Formula	Space group	System	Functional	Median τ_ph (heat carriers) [ps]
PbGeSe2	Pmn21	at 300 K	ML-r2SCAN+rVV10	8.3
CaMnScO6	P312	at 300 K	ML-r2SCAN	4.6